# Learned estimates of DFT results for known or invented materials (not calculations)

ML-DFT (r2SCAN) run on N solute in Cu at 700 K finished: free energy change per solute atom on segregation from the bulk to grain boundaries = -0.59 eV
ML-DFT (r2SCAN) run on Sn solute in Cu at 450 K finished: free energy change per solute atom on segregation from the bulk to grain boundaries = -0.63 eV